Predictions of a model fitted to DFT (not first-principles results).

At the ML-r²SCAN+rVV10 level, a Sb3Se(0001) slab in R-3m, #166 shows a γ_surf of 0.27 J/m2.